formula & symmetry & functional & elastic constant C$_{13}$ [GPa] \\
\hline
SrV$_6$Zn$_6$ & Immm, orthorhombic & ML-DFT (r2SCAN) & 54 \\
U12SbAsP6S4 & P1 & ML-DFT (r2SCAN) & 59 \\
SrIn$_2$BSe$_4$ & I222, orthorhombic & ML-DFT (r2SCAN) & 26 \\
Hf$_7$SnS$_{16}$O$_{48}$ & P2$_1$/c, monoclinic & ML-DFT (r2SCAN) & 24 \\